an ML model of the study of adsorption in HSE06+D4 (starting from r2SCAN+rVV10's structures) predicts that the (0001) surface plane of PtSiAsTe (No. 160) has an E_ads of COOH (HSE06+D4) of -0.17 eV.